Machine-learning estimates (not simulated directly).

Within ML-r2SCAN, BaNi2Sb2 (C2/m) is found to have a density of states at the Fermi energy of 0.62 per eV per atom.